Formula & Symmetry & Case & Method & Surface energy per unit area [J m⁻²] \\
\hline
orthorhombic BaCu$_{3}$S$_{3}$(203) slab & No. 62 & - & ML-r2SCAN+rVV10 & 0.61 \\
orthorhombic BiCl$_{8}$P(100) slab & No. 62 & - & ML-r2SCAN & 0.05 \\
cubic Hf$_{3}$PTe$_{3}$(111) slab & No. 214 & - & ML-r2SCAN+rVV10 & 0.90 \\
orthorhombic AsSeW(201) slab & No. 62 & - & ML-r2SCAN & 0.74 \\
cubic Al$_{3}$C$_{3}$V(110) slab & No. 225 & - & ML-r2SCAN & 1.42 \\
tetragonal B$_{2}$NbTi(110) slab & No. 109 & - & ML-r2SCAN & 3.18 \\
rhombohedral CdGe$_{7}$Te$_{8}$(01-12) slab & No. 160 & - & ML-r2SCAN+rVV10 & 0.38 \\
hexagonal LaSiV(20-21) slab & No. 174 & - & ML-r2SCAN & 1.17 \\
trigonal Rh$_{3}$Sc$_{2}$Zn(10-12) slab & No. 164 & - & ML-r2SCAN & 1.88 \\
YAuTe2 & Ima2 & (1 1 0) slab & ML-r2SCAN+rVV10 & 0.49 \\
Cu2Se3 & Fdd2 & (010) surface & ML-r2SCAN+rVV10 & 0.33 \\
orthorhombic Ca$_{2}$P$_{2}$Sr$_{2}$Te(011) slab & No. 23 & - & ML-r2SCAN+rVV10 & 0.80 \\